At the ML-r2SCAN+U level, Ag₂Ca₂RuNb₃O₁₂ in P2₁/m shows a maximum atomic magnetic moment μ_max of 0.7 μB.

According to ML-r2SCAN, CdNiHf2O6 in R3 has a maximum atomic magnetic moment μ_max of 1.7 μB.